Machine-learning estimates for known or invented materials (not calculations).

ML-r²SCAN, from the Fermi surface run on Sb3W2Ni4 [I4/mmm] finished: average plasma frequency ω_p = 3.60 eV
ML-DFT-r2SCAN run on Ba5Th5Mg8Cd2 [P4/mmm] finished: plasma frequency ω_p = 2.54 eV
ML-DFT-r2SCAN run on Mo6Hf3O2N [C2/m] finished: plasma frequency ω_p = 3.48 eV
ML-DFT-r2SCAN run on ZnNi3Ca2 [P63/mmc] finished: plasma frequency ω_p = 3.33 eV